Approximate values: calculated results with some random noise added.

The value we adopt for the approximate HSE highest transition state energy for dopant hopping of vacancy-mediated Ta diffusion on the Ti sublattice in TiO$_{2}$ (P4$_{2}$/mnm, No. 136, rutile, charge state -3) is about 2.1 eV.
Note on vacancy-mediated Si diffusion on the Ga sublattice in Ga$_{2}$O$_{3}$ (C2/m, No. 12, β-phase, charge state -2) (remark: r2SCAN's barrier changed by +0.40 eV from the smaller supercell to the larger, so it may not be converged in the cell's size): upper bound on the 3D migration barrier with approximate r²SCAN is 3.3 eV.
Within the approximate HSE approximation, the migration barrier along [0 1 0] for migration of the Fe interstitial in InGaZnO$_{4}$ (P2/m, No. 10, ordered crystalline, charge state +3, unpaired electrons: 5) takes the value 1.3 eV.
According to approximate r2SCAN+rVV10 with HSE06 band edges, the conduction band offset ΔE$_{c}$ (positive if lower in the substrate) for Nd$_{2}$O$_{2}$Te(101) covered by Ga$_{2}$AsP(100) [zincblende (110)] (remark: 4f levels left out) equals about -1.1 eV.
Approximate r2SCAN+rVV10 with HSE06 band edges puts the valence band offset ΔE$_{v}$ (positive if lower in the substrate) for WS$_{2}$(0001) covered by AlN(0001)A at -0.44 eV.
As for Cu migration by the interstitial mechanism in HfO2 (P21/c, monoclinic, charge +1), the (1 0 0) in-plane migration barrier with approximate r²SCAN comes out at about 1.20 eV.
Entry for vacancy-mediated Sn diffusion on the Ga sublattice in GaN (P6$_{3}$mc, No. 186, wurtzite, charge state -2): approximate r²SCAN (0 0 1) in-plane migration barrier = about 3.00 eV.
The predicted binding energy (> 0 is attractive) for neutral defects for the S–N complex ($\mathrm{S_{Si}}$–$\mathrm{N_{i}}$) in diamond cubic Si, using approximate HSE, is about 1.3 eV.
For the vacancy formation energy E$_{f}$ for vacancy-mediated Mn diffusion on the Ti sublattice in Ti (P6$_{3}$/mmc, No. 194, hcp), the approximate r²SCAN value is 1.9 eV.
Q: What is the approximate r²SCAN E$_{mig}$ for 3D diffusion for migration of the Ge interstitial in BeO (P6$_{3}$mc, No. 186, wurtzite, charge state +4) (remark: In r2SCAN another form that isn't compact lies up to 0.2 eV below the one that the barrier counts from)? A: about 3.02 eV.
The value we adopt for the approximate r²SCAN E$_{seg}$ (from bulk Si) of the Si$_{0.5}$Ge$_{0.5}$/Si(001) heterojunction with Ga on an interfacial Ge or Si site (at a coverage of 1.69 × 10¹⁴ atoms cm⁻²) (remark: the alloy is an ordered stand-in) is about -0.27 eV.
The short answer is that the approximate r²SCAN work of separation with slabs frozen at the interface geometry for Pb$_{3}$Pt on top of a-Al$_{2}$O$_{3}$ (remark: a learned potential made the glass) is about 0.5 J m-2.
